Read every value below as a machine-learned estimate of what the stated method would give, not as a calculation or measurement. Some random noise has been added.

For the interfacial work of separation (both surfaces relaxed, impurity retained by the one that binds it more strongly) for the Ga(010)/ZrO2(110) (polar orthorhombic hafnia structure) junction incorporating 1.8 N atoms per square nanometre (remark: this method failed a lab check: a work of adhesion's change between two substrates), the estimated r2SCAN+rVV10 value is 1.29 J/m2.
The predicted relaxed separation work for the In(101)/La2SiO5(-101) (X1 oxyorthosilicate structure) interface after the addition of an amount of Mg equivalent to 0.43 ML (remark: this method failed a lab check: a work of adhesion's change between two substrates), using estimated r2SCAN+rVV10, is 0.90 J/m2.
We consider Ir(111)/LaPO4(001) (monazite structure) with O at an areal density of 7.6 nm^-2 between film and substrate (remark: not checked against measurements), for which the estimated r2SCAN work of separation after relaxation is 0.2 J/m².
Evaluating the relaxed work of adhesion for an overlayer of RuAl(110) on Hf-ended orthorhombic perovskite-type SrHfO3(101) with 5.3 Si atoms per square nanometre at the buried interface (remark: this method failed a lab check: a work of adhesion's change between two substrates) with estimated r2SCAN+rVV10 gives about 1.9 J/m2.
As for the Au(001)/rutile-type GeO2(100) junction incorporating 7.9e14 Cl atoms per square centimetre (remark: not checked against measurements), the work of separation (relaxed separated slabs minus the joined interface, per unit area, with the impurity on its preferred side) with estimated r2SCAN comes out at 0.00 J/m².
At the estimated r2SCAN+rVV10 level, the work of separation after relaxation for the Au(111)/CoSi(110) (FeSi structure) junction incorporating 9.8 atoms of Cr per square nanometre (remark: this method has passed no lab check, and failed one on pairs that react) is 3.16 J/m².
What does estimated r2SCAN+rVV10 give for the work of adhesion (energy per area to part the interface into relaxed surfaces, leaving the impurity where the energy is lower) of a film of TiN(001) on Pd2Si(11-21) (Fe2P structure) with a sheet density of 5.6e14 S atoms per cm² at the interface (remark: this method has passed no lab check, and failed one on pairs that react)? about 1.5 J/m2.
Property: separation energy per unit area (after relaxation, impurity kept on the side that minimizes the energy); system: an overlayer of W(110) on Ta-ended TaN(10-12) (tungsten carbide structure) with S impurities at 5.8e14 cm⁻² at the buried interface (remark: this method has passed no lab check, and failed one on pairs that react); estimated r2SCAN+rVV10 value: about 3.2 J/m².
In the estimated r2SCAN description of the interface between Ta(110) and BaO-ended cubic perovskite-type BaTiO3(001) containing O at 7.4 atoms per nm² (remark: not checked against measurements), the relaxed adhesion energy (work per area to split the interface, minimized over which surface keeps the impurity) is 0.65 J/m².
The short answer is that the estimated r2SCAN relaxed work of separation (cost per unit area of detaching the film, with the impurity on the more favourable face) for the Ir(111)-on-ZrO2(111) (baddeleyite structure) interface carrying N impurities at 2.0e14 cm⁻² (remark: not checked against measurements) is about 0.7 J/m2.
The value we adopt for the estimated r2SCAN+rVV10 interfacial work of separation (both surfaces relaxed, impurity retained by the one that binds it more strongly) of an interface holding F at a coverage of 0.58 ML between Ir(001) and ruthenium diboride-type RuB2(110) (remark: this method has passed no lab check, and failed one on pairs that react) is 0.2 J/m2.
Here the relaxed adhesion energy (work per area to split the interface, minimized over which surface keeps the impurity) for Ru(0001) in contact with X2 oxyorthosilicate-type Y2SiO5(-111) across an interface containing Cr impurities at 4.0e14 cm⁻² (remark: not checked against measurements) is given by estimated r2SCAN as 1.3 J/m².
What does estimated r2SCAN+rVV10 give for the interfacial work of separation of W(110) deposited over an amount of O equivalent to 2/3 ML on quartz-type SiO2(0001) (remark: this method failed a lab check: a work of adhesion's change between two substrates)? 0.26 J/m2.
Here the relaxed work of separation (cost per unit area of detaching the film, with the impurity on the more favourable face) for the TiN(001)/Ti-ended TiB2(0001) (aluminium diboride structure) boundary decorated with 6.3 atoms/nm² of Cl (remark: not checked against measurements) is given by estimated r2SCAN as 0.2 J/m².
Within estimated r2SCAN, the relaxed work of adhesion for the Nb(110)/FeB-type HfSi(210) interface with 10.4 atoms/nm² of F (remark: not checked against measurements) comes to 1.0 J/m².
Within the estimated r2SCAN+rVV10 approximation, the relaxed work of separation (cost per unit area of detaching the film, with the impurity on the more favourable face) for Pt(001)/TiSi2(001) (C54 structure) with B at 1.00 monolayer coverage between film and substrate (remark: this method has passed no lab check, and failed one on pairs that react) takes the value 2.9 J/m2.
The estimated r2SCAN+rVV10 functional places the relaxed interfacial work of separation for the Co(0001)/molybdenum disilicide-type WSi2(001) interface with 1.3e15 C atoms per square centimetre (remark: this method has passed no lab check, and failed one on pairs that react) at about 2.3 J/m2.
